ML estimates for possibly hypothetical materials (not calculations)

Hf$_{2}$Ti$_{6}$PoN$_{4}$ (C222) by ML-r2SCAN meta-GGA → K$_{0}$ 173 GPa